A fitted model's guesses for real and hypothetical materials:

[ML-r2SCAN] trigonal Ba₅Sr₇Mn₃Ga₂₇Ag₆ (No. 143): estimated bandgap energy = 0.00 eV
[ML-r2SCAN+U] tetragonal InV₂O₄ (indium vanadium oxide) (No. 141): estimated bandgap energy = 0.00 eV
[ML-r2SCANh] Hg5Cd7S12 (I-4): estimated bandgap energy = 1.35 eV
[ML-r2SCAN] orthorhombic LaPdGa₄ intermetallic (No. 63): estimated bandgap energy = 0.00 eV
[ML-r2SCAN+rVV10] orthorhombic LiAgCdAl₂S₅ (No. 21): estimated bandgap energy = 2.56 eV
[ML-r2SCAN] rhombohedral V₂IrN (vanadium iridium nitride) (No. 166): estimated bandgap energy = 0.00 eV
[ML-r2SCAN] Ta3Te2Se (C222): estimated bandgap energy = 0.00 eV
[ML-r2SCAN] La2Pd12P5 (P21/m): estimated bandgap energy = 0.00 eV